Machine-learning estimates for real and hypothetical materials

Q: What does ML-HSE give for K2Sr4Ca2U3Ag4S18 [C2/m]?
A: The estimated band gap is 1.27 eV.

Task: estimate the ML-HSE result for MgPbGe2O6 [C2/c].
Answer: estimated band gap 4.19 eV